Approximate values: calculated results with some random noise added.

Approximate HSE06 predicts the (2+/+) CTL below the CBM for the (V_Y–H_i) defect complex in cubic yttrium sesquioxide (remark: the host may rearrange around v_Y–H_i(+2); the host may rearrange around v_Y–H_i(+1)) to be about 4.78 eV.
As for a-Co0.50Si0.50/Si (contact sample 2, dopant: As_Si, plane 3, site 1, NN: 4 Si), the impurity segregation energy from the bulk with approximate HSE06 with spin–orbit coupling comes out at -1.1 eV.
Property: CBO (GaSe relative to SnSe2); system: a GaSe/SnSe2 van der Waals heterostructure; approximate r2SCAN+rVV10 with HSE06 band edges value: 1.42 eV.
With the approximate r2SCAN functional, the impurity transfer energy from bulk GaN to bulk AlN for S in place of N at the interface of AlN on GaN(0001) (2.85×10¹⁴ per cm²) works out to about 0.70 eV.
Approximate r2SCAN shift of the VBO and CBO (AlN − GaN) for substitutional Fe on the Al or Ga site at the AlN/GaN(0001) heterointerface (2.85 × 10¹⁴ atoms per square centimeter): -0.1 eV.
With approximate HSE06, the energy barrier for migration within the (0 0 1) plane for B migration by the interstitial mechanism in SiC (P63mc, 4H, charge +3) is about 1.68 eV.
Evaluating the Φ_Bp for tetragonal CuAl2(101)/rhombohedral NiCl2(0001) (remark: this method failed a lab check: a barrier's change between two metals on one substrate) with approximate r2SCAN+rVV10 with HSE06 band edges gives 2.76 eV.
Approximate LDA (VASP, on a learned potential's structure) segregation energy per point defect for the Cu Σ13(510) grain boundary (configuration 2, spacious and tight atomic sites both vacant): about -1.18 eV.
In approximate r2SCAN+rVV10 with HSE06 band edges, the CBO (Nb2O5 relative to Ag2SO4) associated with monoclinic Nb2O5(100) deposited on orthorhombic Ag2SO4(001) is about -0.1 eV.
Modelling the (Al_Hf–N_O) defect complex in orthorhombic hafnium(IV) oxide (HfO2) (Pca2_1, No. 29) with approximate r2SCAN, one finds that the relative energy of the most stable configuration found at 4.18 Å separation (q = -2, closest pair set to zero) is -0.26 eV.
The approximate HSE06 result for the (2+/+) CTL above the VBM of N on B's site next to a vacancy of B in h-BN (P63/mmc) (remark: N_B–v_B(+2) may not be converged) is 1.33 eV.
In the approximate r2SCAN description of V_C-mediated O_C diffusion in diamond-cubic carbon (Fd-3m, No. 227, q = -1, unpaired electrons: 3) (remark: The lowest form's or the saddle's largest moves, in the smaller cell and then in HSE06, add up to over 0.8 Å, so HSE06's value is less sure; If the spin changes on the way, to 1 unpaired electrons, the barrier in r2SCAN could be as low as 4.81 eV; If the spin changes on the way, to 1 unpaired electrons, the barrier in HSE06 could be as low as 5.16 eV), the ΔE_m for 3D migration is 4.74 eV.
The approximate HSE06 result for the complex binding energy (neutral pair from neutral constituents, > 0 is attractive) of the (Na_Mg–V_Mg) defect complex in rock-salt magnesium monoxide is 0.87 eV.
The diffusivity activation energy E_A that approximate r2SCAN assigns to V_W-mediated Zr_W diffusion in bcc wolfram (Im-3m, No. 229) is 5.17 eV.
The interface segregation energy E_seg with respect to bulk Si that approximate HSE06 assigns to substitutional Pb on Ge or Si sites at the Ge/Si(110) interface (1.59 × 10¹⁴ atoms per square centimeter) is about 0.0 eV.
Property: (3+/+) CTL above the VBM; system: the (W_In–H_i) defect complex in bixbyite diindium trioxide (remark: at or just beyond a band edge in HSE06); approximate r2SCAN value: about 1.96 eV.
We consider the (Ga_Hf–Sr_Hf) defect complex in monoclinic hafnium zirconate (HfZrO4) (Pc, No. 7, ordered mixed crystal) (remark: the host may rearrange around Ga_Hf–Sr_Hf(0)), for which the approximate HSE06 complex binding energy (neutral pair from neutral constituents, > 0 is attractive) is about 1.48 eV.
